Crystal; Symmetry; Theory; Result
MnIn2Se2S2; C2; ML-r2SCAN and r2SCAN+rVV10; electronic permittivity 6.1
Cs2Ba2SrO4; R-3m; ML-r2SCAN and r2SCAN+rVV10; electronic permittivity 3.8
Sc3NSe3; P21/c; ML-r2SCAN and r2SCAN+rVV10; electronic permittivity 8
SrY3HfN3O15; P2_1/c, monoclinic; ML-HSE06; electronic permittivity 3.1
NiFe2O4; Imma; ML-PBEsol+U; electronic permittivity 7.0
Mg2AlTaN4; Pc, monoclinic; ML-r²SCAN; electronic permittivity 4.8
Sn3MnTe4; P-4m2, tetragonal; ML-HSE06; electronic permittivity 18
Ca2Ta2O7; C2/m, monoclinic; ML-HSE06; electronic permittivity 3.1
As15Te2S16Br15; P1, triclinic; ML-r²SCAN; electronic permittivity by r2SCAN 7.4
LaPSe2S2; R-3, rhombohedral; ML-r²SCAN; electronic permittivity by r2SCAN 5.4
Si8As2Au14Se7S28; C2, monoclinic; ML-r²SCAN; electronic permittivity by r2SCAN 6.5
Ac5Y3O12; I2_12_12_1, orthorhombic; ML-HSE06; electronic permittivity 3.6
MgAuBr5; P-1, triclinic; ML-HSE06; electronic permittivity 4.4
Ga2Al4O9; P-3c1, trigonal; ML-r²SCAN; electronic permittivity by r2SCAN 3.4
Ga2Si2O7; C2/m, monoclinic; ML-r²SCAN; electronic permittivity 3.2
ordered Sr2Ga0.5Al0.5O4; Cmmm, orthorhombic; ML-HSE06; electronic permittivity 3.7